crystal & functional & remark & formation energy E$_{f}$ [eV atom⁻¹] \\
\hline
amorphous Sr74Nb26 oxide & ML-r2SCAN+rVV10 & a learned potential made the glass & -3.10 \\
non-crystalline hafnium aluminum zirconium silicon oxynitride (Al/(Hf+Al+Zr+Si) = 0.28, Zr/(Hf+Al+Zr+Si) = 0.15, Si/(Hf+Al+Zr+Si) = 0.06, N/(N+O) = 0.21) & ML-r2SCAN+rVV10 & a learned potential made the glass & -3.09 \\
non-crystalline yttrium barium silicon oxynitride (Ba/(Y+Ba+Si) = 0.13, Si/(Y+Ba+Si) = 0.05, N/(N+O) = 0.18) & ML-r2SCAN+rVV10 & a learned potential made the glass & -3.27 \\
non-crystalline Si$_{0.49}$K$_{0.31}$Na$_{0.2}$O$_{1.23}$ & ML-r2SCAN+rVV10 & a learned potential made the glass & -2.70 \\
amorphous Si32Ga7Te61 & ML-r2SCAN+rVV10 & a learned potential made the glass & -0.02 \\
non-crystalline Ta$_{0.44}$Hf$_{0.27}$Zr$_{0.17}$Ti$_{0.12}$O$_{2.22}$ & ML-r2SCAN+rVV10 & a learned potential made the glass & -3.33 \\
amorphous W74C17Ge9 oxide & ML-r2SCAN+rVV10 & a learned potential made the glass & -2.15 \\
non-crystalline Te$_{0.87}$Y$_{0.13}$O$_{1.94}$ & ML-r2SCAN+rVV10 & a learned potential made the glass & -1.40 \\
amorphous Fe88P9Co3 & ML-r²SCAN & a learned potential made the glass & 0.01 \\
non-crystalline Se$_{0.77}$Ga$_{0.16}$Zn$_{0.07}$ & ML-r2SCAN+rVV10 & a learned potential made the glass & -0.26 \\
amorphous Al60Zr26Sr11P3 oxynitride with 32% N & ML-r2SCAN+rVV10 & a learned potential made the glass & -2.67 \\
non-crystalline As$_{0.55}$Se$_{0.29}$S$_{0.16}$ & ML-r2SCAN+rVV10 & a learned potential made the glass & 0.00 \\
amorphous Al61Mg39 oxide & ML-r2SCAN+rVV10 & a learned potential made the glass & -3.13 \\
a-Mo$_{0.67}$B$_{0.33}$ & ML-r²SCAN & a learned potential made the glass & -0.02 \\
non-crystalline Zr$_{0.64}$Y$_{0.23}$Si$_{0.13}$O$_{1.89}$ & ML-r2SCAN+rVV10 & a learned potential made the glass & -3.63 \\
amorphous Fe83P14W3 & ML-r²SCAN & a learned potential made the glass & -0.01 \\